{"compound": "CaBaSi", "space_group": "#63", "method": "ML-r²SCAN+rVV10", "predicted E_gap [eV]": 0.00}
{"compound": "Ga6GeTe10", "space_group": "#5", "method": "ML-r²SCAN+rVV10", "predicted E_gap [eV]": 0.97}